Output of a DFT surrogate for materials that may not exist (not calculations):

- melt-quenched amorphous SiYTaON (23.2 at.% Si, 12.4 at.% Y, 3.1 at.% Ta, 38.6 at.% O and 22.7 at.% N): ML-r2SCAN (remark: a learned potential made the glass) estimated band gap including tail states 3.10 eV
- amorphous S74Ir20Nb6 oxide: ML-r2SCAN with HSE06's shift (remark: a learned potential made the glass; this method failed a lab check) estimated Tauc gap 4.09 eV
- interface of KTaO3 with LaAl0.25Sc0.75O3, (001) orientation, at the in-plane lattice constant of PrScO3: an ML model of a dielectric-dependent hybrid+SOC (remark: this method failed a lab check) VBM of KTaO3 relative to LaAl0.25Sc0.75O3 0.00 eV
- YF3 (yttrium fluoride) (R-3c, no. 167), F vacancy (VF): ML-r2SCAN with HSE06 band edges (remark: further charges may be stable) (+/0) CTL above the VBM 7.42 eV
- Cu3Ta on amorphous HfO2: ML-r2SCAN (remark: a learned potential made the glass; this method failed a lab check) effective gate work function φ_m,eff 3.92 eV
- K3TcMoO6 (potassium technetium molybdenum oxide) (Pmn2_1, no. 31): ML-r2SCAN G-modulus 27.6 GPa
- melt-quenched amorphous Se-Ga-Sb-As (21 at.% Ga, 19 at.% Sb and 8 at.% As, balance Se): ML-HSE06 (remark: a learned potential made the glass) estimated electronic band gap ignoring tail states 2.02 eV
- GaSb2Bi3 (Cm): ML-r2SCAN+rVV10 heat of formation 0.03 eV/atom
- MgVAs2O7 (P21/c), Mg vacancy, in the growth that favours it most: ML-r2SCAN with HSE06 band edges (remark: further charges may be stable) energy of defect formation with the Fermi level at the gap centre 1.90 eV
- La2Ag2Si (lanthanum silver silicide) (C2/c, no. 15), (110) facet: ML-r2SCAN DFT-r2SCAN CO adsorption energy -1.89 eV
- ordered Ba0.5Sr0.5AgSeF (P4mm, no. 99), F vacancy (VF): ML-DD-RSH-CAM (remark: further charges may be stable) (+/0) CTL above the VBM 2.48 eV
- ordered Mg0.5Zn0.5ZrO3 (P6_3, no. 173): ML-HSE06 estimated bandgap 5.47 eV